Values estimated by a neural network for real and hypothetical materials (not simulated directly)

[ML-DFT-r2SCAN] Zr4Ir2Sb (I-42d): wavelength of the dip in reflectivity = 506 nm
[ML-DFT-r2SCAN] GaHfAl2 (P4/mmm): wavelength of the dip in reflectivity = 571 nm
[ML-DFT-r2SCAN] monoclinic Y4Te3SeS4 (P21): wavelength of the dip in reflectivity = 466 nm
[ML-DFT-r2SCAN] tetragonal intermetallic Ba3LaMg4 (P4/mmm): wavelength of the dip in reflectivity = 622 nm
[ML-DFT-r2SCAN] tetragonal intermetallic CaIn2Ga2 (I4/mmm): wavelength of the dip in reflectivity = 594 nm
[ML-DFT-r2SCAN] tetragonal intermetallic LaNi2Zn4 (I4/mmm): wavelength of the dip in reflectivity = 583 nm
[ML-r²SCAN+rVV10] orthorhombic zirconium gallium telluride (Zr4GaTe5) (Fmmm): wavelength of the dip in reflectivity = 450 nm
[ML-DFT-r2SCAN] ScNiAl2 (Cmcm): wavelength of the dip in reflectivity = 432 nm
[ML-DFT-r2SCAN] LaZnAu4Ga2 (R-3m): wavelength of the dip in reflectivity = 462 nm
[ML-DFT-r2SCAN] tetragonal intermetallic YNi2Ga2 (I4/mmm): wavelength of the dip in reflectivity = 446 nm
[ML-DFT-r2SCAN] tetragonal intermetallic Mg3Rh2Pt (P4/mmm): wavelength of the dip in reflectivity = 499 nm
[ML-DFT-r2SCAN] tetragonal intermetallic Sr2CuGa7 (P-4m2): wavelength of the dip in reflectivity = 592 nm
[ML-DFT-r2SCAN] GaAg2Pd6 (Immm): wavelength of the dip in reflectivity = 470 nm
[ML-DFT-r2SCAN] tetragonal barium manganese niobium oxide (BaMnNb2O6) (P4/mmm): wavelength of the dip in reflectivity = 553 nm
[ML-DFT-r2SCAN] orthorhombic intermetallic SrIn4Al2 (Cmmm): wavelength of the dip in reflectivity = 554 nm
[ML-DFT-r2SCAN] Sr2PtIrAs2 (Pmmm): wavelength of the dip in reflectivity = 538 nm
[ML-DFT-r2SCAN] tetragonal SiPt3Zn5 (P4/m): wavelength of the dip in reflectivity = 475 nm
[ML-DFT-r2SCAN] rhombohedral Y8P3TeSe4 (R-3m): wavelength of the dip in reflectivity = 577 nm
[ML-DFT-r2SCAN] ScPd2Cu (P4/mmm): wavelength of the dip in reflectivity = 505 nm
[ML-DFT-r2SCAN] cubic intermetallic ScTiRhPd (F-43m): wavelength of the dip in reflectivity = 473 nm
[ML-DFT-r2SCAN] ScRh2B3 (Cmcm): wavelength of the dip in reflectivity = 495 nm
[ML-DFT-r2SCAN] Ca3LaSc2Sn6Pt8 (P-4m2): wavelength of the dip in reflectivity = 513 nm
[ML-DFT-r2SCAN] tetragonal Ca3Pd2B2N3 (I4/mmm): wavelength of the dip in reflectivity = 563 nm
[ML-r²SCAN+rVV10] tetragonal intermetallic CaCrBi2 (P4/nmm): wavelength of the dip in reflectivity = 528 nm